Properties predicted by machine learning for possibly hypothetical materials (not first-principles results):

[ML-r²SCAN] CdFe2O4 [I4_1/amd], for T = 300 K: lattice thermal conductivity without isotope scattering = 8.0 W/(m K)
[ML-r²SCAN] NaLiY2S4 [Imma]: average LTC at 300 K excluding isotope scattering, from r2SCAN Boltzmann transport calculations = 2.87 W/(m K)
[ML-r2SCAN+rVV10] BiAl2P [I-42d]: average LTC at 300 K excluding isotope scattering, from r2SCAN Boltzmann transport calculations = 20.2 W/(m K)
[ML-r2SCAN+rVV10] KGe2As2HO6 [Cm], for T = 300 K: lattice thermal conductivity without isotope scattering = 1.63 W/(m K)
[ML-r²SCAN] PbHoCuSe3 [Pnma], temperature: 300: average LTC at 300 K excluding isotope scattering, from r2SCAN Boltzmann transport calculations = 0.62 W/(m K)
[ML-r²SCAN] K5Zn3NiS6 [Pbcm], at 300 K: lattice thermal conductivity without isotope scattering = 0.94 W/(m K)
[ML-r2SCAN+U] FeNaNO4 [Pnma], for T = 300 K: lattice thermal conductivity without isotope scattering = 1.79 W/(m K)
[ML-r²SCAN] NbYTeO6 [P-31c], for T = 300 K: lattice thermal conductivity without isotope scattering = 2.56 W/(m K)
[ML-r²SCAN] SrPbCdO4 [Pmc21], at 300 K: lattice thermal conductivity without isotope scattering = 3.7 W/(m K)
[ML-r2SCAN+rVV10] lithium aluminum disulfide [I-42d]: average LTC at 300 K excluding isotope scattering, from r2SCAN Boltzmann transport calculations = 19.7 W/(m K)
[ML-r2SCAN+rVV10] ordered Mg0.75Cd0.25S [P-43m], for T = 300 K: lattice thermal conductivity without isotope scattering = 12.8 W/(m K)
[ML-r²SCAN] BaAl17Zn8BTeO38 [P31c], at 300 K: lattice thermal conductivity without isotope scattering = 7.4 W/(m K)